# Approximate values from a learned model for possibly hypothetical materials (not first-principles results)

Within ML-r²SCAN+D3, S$_{0.7}$Si$_{0.18}$Se$_{0.12}$ glass (remark: a learned potential made the glass) is found to have a formation energy of -0.27 eV/atom.
Within ML-r²SCAN+D3, Ge$_{0.58}$S$_{0.3}$Sb$_{0.08}$Si$_{0.04}$ glass (remark: a learned potential made the glass) is found to have a formation energy of -0.09 eV/atom.
Ta2O5–MgO–SrO–SiO2 glass (37.9 mol% Ta2O5, 42.8 mol% MgO, 13.8 mol% SrO, 5.5 mol% SiO2) was studied in ML-r2SCAN (remark: a learned potential made the glass), where its formation energy equals -3.00 eV/atom.
Within ML-r2SCAN, silicon aluminum yttrium oxynitride glass (Si$_{0.72}$Al$_{0.21}$Y$_{0.07}$O$_{0.93}$N$_{0.62}$) (remark: a learned potential made the glass) is found to have a formation energy of -2.19 eV/atom.
Within ML-r²SCAN+D3, As$_{0.77}$Ge$_{0.16}$Se$_{0.07}$ glass (remark: a learned potential made the glass) is found to have a formation energy of 0.02 eV/atom.
Within ML-r2SCAN, SiO2–Ga2O3 glass (71.8 mol% SiO2, 28.2 mol% Ga2O3) (remark: a learned potential made the glass) is found to have a formation energy of -2.65 eV/atom.
As$_{0.42}$Te$_{0.36}$Ge$_{0.13}$Ga$_{0.09}$ glass was studied in ML-r²SCAN+D3 (remark: a learned potential made the glass), where its formation energy equals 0.02 eV/atom.
Within ML-r²SCAN+D3, S$_{0.46}$Ga$_{0.2}$Ge$_{0.16}$Se$_{0.1}$Sb$_{0.08}$ glass (remark: a learned potential made the glass) is found to have a formation energy of -0.42 eV/atom.